InGaP2(001) contacted by Ni2In by ML-r2SCAN with HSE06 band edges (remark: this method failed a lab check) -> n-type Schottky barrier height 0.87 eV
Ca2In on 4H-SiC(0001) by ML-r2SCAN with HSE06 band edges (remark: this method failed a lab check) -> n-type Schottky barrier height 1.19 eV
GaSb(110) contacted by ScSb by ML-r2SCAN with HSE06 band edges (remark: this method failed a lab check) -> n-type Schottky barrier height 0.37 eV
Ni3Si on 6H-SiC(000-1) by ML-r2SCAN with HSE06 band edges (remark: this method failed a lab check) -> n-type Schottky barrier height 0.96 eV
AlN(0001) contacted by HfW2 by ML-r2SCAN with HSE06 band edges (remark: this method failed a lab check) -> n-type Schottky barrier height 3.13 eV
Hf3Rh5 on Ge(111) by ML-r2SCAN with HSE06 band edges (remark: this method failed a lab check) -> n-type Schottky barrier height 0.59 eV
AlN(10-10) contacted by Hf2Pd by ML-r2SCAN with HSE06 band edges (remark: this method failed a lab check) -> n-type Schottky barrier height 2.54 eV
Sc3FeC4 on α-Ga2O3(0001) by ML-r2SCAN with HSE06 band edges (remark: this method failed a lab check) -> n-type Schottky barrier height -0.08 eV
InGaAs2(001) contacted by RhO2 by ML-r2SCAN with HSE06 band edges (remark: this method failed a lab check) -> n-type Schottky barrier height 0.29 eV
Si(110) contacted by Er5Si3, with segregated Ga by ML-r2SCAN with HSE06 band edges (remark: this method failed a lab check; 4f levels left out) -> n-type Schottky barrier height 0.39 eV
Si(110) contacted by NiSb2, with segregated Sc by ML-r2SCAN with HSE06 band edges (remark: this method failed a lab check) -> n-type Schottky barrier height 0.46 eV
AlGaN2(10-10) contacted by TaMoN by ML-r2SCAN with HSE06 band edges (remark: this method failed a lab check) -> n-type Schottky barrier height 1.55 eV
ZnO(0001) contacted by Mg2Y by ML-r2SCAN with HSE06 band edges (remark: this method failed a lab check) -> n-type Schottky barrier height -0.12 eV
H-terminated diamond(001) contacted by Sc3RuC4 by ML-r2SCAN with HSE06 band edges (remark: this method failed a lab check) -> n-type Schottky barrier height 4.60 eV
Y2In on GaAs(110) by ML-r2SCAN with HSE06 band edges (remark: this method failed a lab check) -> n-type Schottky barrier height 0.46 eV
Ir on β-Ga2O3(100) by ML-r2SCAN with HSE06 band edges (remark: this method failed a lab check) -> n-type Schottky barrier height 0.77 eV
diamond(001) contacted by YTe by ML-r2SCAN with HSE06 band edges (remark: this method failed a lab check) -> n-type Schottky barrier height 4.29 eV
ZnO(0001) contacted by Ti3Pd5 by ML-r2SCAN with HSE06 band edges (remark: this method failed a lab check) -> n-type Schottky barrier height -0.73 eV
Si(001) contacted by NiAs2, with segregated As by ML-r2SCAN with HSE06 band edges (remark: this method failed a lab check) -> n-type Schottky barrier height 0.39 eV
GaAs(110) contacted by Zr2Cu by ML-r2SCAN with HSE06 band edges (remark: this method failed a lab check) -> n-type Schottky barrier height 0.50 eV
c-BN(110) contacted by Ta2AlC by ML-r2SCAN with HSE06 band edges (remark: this method failed a lab check) -> n-type Schottky barrier height 3.07 eV
α-Ga2O3(0001) contacted by OsO2 by ML-r2SCAN with HSE06 band edges (remark: this method failed a lab check) -> n-type Schottky barrier height 2.40 eV
AlGaN2(0001) contacted by ScCu by ML-r2SCAN with HSE06 band edges (remark: this method failed a lab check) -> n-type Schottky barrier height 1.32 eV
ZnO(0001) contacted by RuO2 by ML-r2SCAN with HSE06 band edges (remark: this method failed a lab check) -> n-type Schottky barrier height 0.99 eV
SiGe(110) contacted by ScPt by ML-r2SCAN with HSE06 band edges (remark: this method failed a lab check) -> n-type Schottky barrier height 0.57 eV
Nb3Pt on CdSe(000-1) by ML-r2SCAN with HSE06 band edges (remark: this method failed a lab check) -> n-type Schottky barrier height 0.20 eV
YCu5 on diamond(001) by ML-r2SCAN with HSE06 band edges (remark: this method failed a lab check) -> n-type Schottky barrier height 4.31 eV
Pt3Sn on InGaP2(110) by ML-r2SCAN with HSE06 band edges (remark: this method failed a lab check) -> n-type Schottky barrier height 0.89 eV
HfPt3 on O-terminated diamond(001) by ML-r2SCAN with HSE06 band edges (remark: this method failed a lab check) -> n-type Schottky barrier height 3.30 eV
InGaAs2(110) contacted by ScGa by ML-r2SCAN with HSE06 band edges (remark: this method failed a lab check) -> n-type Schottky barrier height -0.27 eV
AlGaAs2(110) contacted by Y5Sn3 by ML-r2SCAN with HSE06 band edges (remark: this method failed a lab check) -> n-type Schottky barrier height 0.69 eV
Si(110) contacted by CuTe, with segregated Hf by ML-r2SCAN with HSE06 band edges (remark: this method failed a lab check) -> n-type Schottky barrier height 0.36 eV